A fitted model's guesses for possibly hypothetical materials:

When monoclinic Ti6PdAs2Se3 (C2/m) is calculated with ML-r²SCAN, the energy of the lowest plasmon mode is 19.3 eV.
We ran ML-r²SCAN+rVV10 on SrAg2BiSb (P4/nmm) and found that its energy of the lowest plasmon mode is 11.4 eV.
We ran ML-r²SCAN on orthorhombic Y3In2RuIr2Zn (Amm2) and found that its energy of the lowest plasmon mode is 13.7 eV.
When cubic MnGa3 (Fm-3m) is calculated with ML-r²SCAN, the energy of the lowest plasmon mode is 14.6 eV.
We ran ML-r²SCAN on TmMg2 (P63/mmc) and found that its energy of the lowest plasmon mode is 11.5 eV.
When orthorhombic YInSi (Cmcm) is calculated with ML-r²SCAN, the energy of the lowest plasmon mode is 13.9 eV.
When Hf4InGaTe4O4 (P-62m) is calculated with ML-r²SCAN+rVV10, the energy of the lowest plasmon mode is 10.4 eV.
When AlHf2Ga4 (I4/mmm) is calculated with ML-r²SCAN, the energy of the lowest plasmon mode is 15.9 eV.
We ran ML-r²SCAN on orthorhombic Sc14Nb3Al2N17 (Immm) and found that its energy of the lowest plasmon mode is 6.2 eV.
When orthorhombic Cu24Al7Sb (Amm2) is calculated with ML-r²SCAN, the energy of the lowest plasmon mode is 15.5 eV.
We ran ML-r²SCAN on tetragonal Ba3Pd12Ga (P4/mmm) and found that its energy of the lowest plasmon mode is 9.7 eV.
We ran ML-r²SCAN on BiHf15N8 (Imm2) and found that its energy of the lowest plasmon mode is 17.5 eV.
When tetragonal Zr2MnSb3 (P-4m2) is calculated with ML-r²SCAN, the energy of the lowest plasmon mode is 17.0 eV.
We ran ML-r²SCAN on monoclinic PtTeSe2 (P2/c) and found that its energy of the lowest plasmon mode is 19.2 eV.
When orthorhombic TbWC2 (Pnma) is calculated with ML-r²SCAN, the energy of the lowest plasmon mode is 18.4 eV.
We ran ML-r²SCAN on tetragonal LaCu5Pd4Pt (P4/mmm) and found that its energy of the lowest plasmon mode is 10.0 eV.
We ran ML-r²SCAN on WMnPdIr (Pmmm) and found that its energy of the lowest plasmon mode is 15.3 eV.
We ran ML-r²SCAN on tetragonal Ca7LaV8Cr8Ga2Ir14 (I-4m2) and found that its energy of the lowest plasmon mode is 13.3 eV.
We ran ML-r²SCAN on hexagonal Mn4LiPtC2 (P-6m2) and found that its energy of the lowest plasmon mode is 10.8 eV.
When orthorhombic RuIn5 (Amm2) is calculated with ML-r²SCAN, the energy of the lowest plasmon mode is 12.5 eV.
We ran ML-r²SCAN on orthorhombic Sc2AuAl3 (Pmm2) and found that its energy of the lowest plasmon mode is 14.3 eV.
When La3MnZn13Co2Pd6 (Cm) is calculated with ML-r²SCAN, the energy of the lowest plasmon mode is 12.4 eV.
We ran ML-r²SCAN on tetragonal La2Mg6In16AgPt4Au3 (I4mm) and found that its energy of the lowest plasmon mode is 11.8 eV.
We ran ML-r²SCAN on orthorhombic HfV2Cu2Rh4 (Pmmn) and found that its energy of the lowest plasmon mode is 11.3 eV.